# Machine-learning estimates for real and hypothetical materials (not first-principles results)

Within ML-r2SCAN, BiZrLa (space group I4/mmm) is found to have a Drude plasma energy ħΩ_p of 3.0 eV.

Within ML-r2SCAN, Rh5Y4Sr (space group P4/mmm) is found to have a Drude plasma energy ħΩ_p of 4.3 eV.

RuZr (space group Pmma) was studied in ML-r2SCAN, from the Fermi surface, where its average Drude plasma frequency equals 4.8 eV.

Co5LiS8 (space group F-43m) was studied in ML-r2SCAN, where its Drude plasma energy ħΩ_p equals 1.5 eV.